{"compound": "LiYS2(0001) surface", "space_group": "No. 166", "method": "ML-RPBE", "E_ad of H using RPBE [eV]": 1.78}
{"compound": "Cd2VO4(110) surface", "space_group": "No. 74", "method": "ML-BEEF-vdW, on RPBE's structures", "ΔE_ads of H* (DFT, BEEF-vdW) [eV]": -0.28}
{"compound": "Ru2Ni5Al(114) surface", "space_group": "No. 139", "method": "an ML model of the study of adsorption in HSE06 (starting from r2SCAN's structures)", "energy of adsorption of CO from the Heyd–Scuseria–Ernzerhof (HSE06) functional [eV]": -2.17}
{"compound": "Pd5Ag3", "space_group": "Pbam", "system": "(110) surface", "method": "ML-r2SCAN meta-GGA", "E_ads(H) from r2SCAN [eV]": -0.63}
{"compound": "GeZrO4(20-1) surface", "space_group": "No. 4", "method": "ML-RPBE", "E_ad of O using RPBE [eV]": 3.03}
{"compound": "Na3Ca3GaP4(10-17) surface", "space_group": "No. 186", "method": "an ML model of the study of adsorption in HSE06+D4 (starting from r2SCAN's structures)", "energy of adsorption of CO from the D4-corrected HSE06 hybrid functional [eV]": -0.69}
{"compound": "TaZn4", "space_group": "P21/c", "system": "(001) surface", "method": "ML-RPBE", "*CO adsorption energy ΔE from RPBE [eV]": -0.57}
{"compound": "Sb4PTe7(10-12) surface", "space_group": "No. 164", "method": "ML-r2SCAN meta-GGA", "CH3 adsorption energy (r2SCAN) [eV]": 0.68}